Estimates for ideal, clean interfaces

tetragonal Hf3Te2(001) on a rhombohedral RbSmS2(0001) substrate by estimated r2SCAN+rVV10 (remark: this method failed a lab check: work of separation) => work of separation 0.17 J/m²
ZrSi2-type HfGe2(010) on a C15 NdPt2(110) substrate by estimated r2SCAN+rVV10 => work of separation 3.27 J/m²